At the ML-DFT-r2SCAN level, a trigonal NiMg$_{2}$N$_{2}$(01$\bar{1}$3) slab in P$\bar{3}$m1 shows a mean of the two principal surface stresses (tension positive) of 2.23 N/m.
According to ML-DFT-r2SCAN, a tetragonal Zr$_{5}$AgHg$_{2}$(116) slab in I4/mmm has a mean of the two principal surface stresses (tension positive) of 1.57 N/m.